an ML model of a dielectric-dependent hybrid with spin–orbit coupling gives the K₀.₅Na₀.₅SbO₃/BiGa₀.₂₅Sc₀.₇₅O₃ interface, (001) orientation, at the in-plane lattice constant of NdScO₃ (remark: this method failed a lab check) an electron barrier from the first layer into the second of 2.75 eV. ML-r2SCAN+U predicts that TiCF₇ (#1) has a shear modulus of 6.8 GPa.